{"formula": "GeMo2N4", "sg": "No. 2", "case": "neutral N monovacancy, N-rich growth conditions", "xc": "ML-r2SCAN", "formation energy [eV]": 1.69}
{"formula": "Sc2CO", "sg": "No. 164", "case": "neutral Sc monovacancy, Sc-rich growth conditions", "xc": "ML-r2SCAN", "formation energy [eV]": 5.84}